Estimates from a network trained on simulations for real and hypothetical materials (not calculations):

Compound & Space group & Method & Plasma frequency [eV] \\
\hline
Fe$_{6}$BeB$_{2}$ & Immm & ML-DFT (r2SCAN) & 3.40 \\
La3Mg2Sn & Cmmm & ML-DFT (r2SCAN) & 2.47 \\
Sr$_{2}$Y$_{3}$Zn$_{5}$CuRh$_{3}$ & Ibam & ML-DFT (r2SCAN) & 2.98 \\
Lu$_{5}$GeS$_{5}$ & C2/m & ML-DFT (r2SCAN) & 3.15 \\